# Output of a DFT surrogate for known or invented materials

Task: estimate the ML-DFT (r2SCAN) result for a (100) slab of monoclinic Mg-Rh-Sn compound Mg2Rh2Sn in #15.
Answer: surface energy per unit area 1.18 J m-2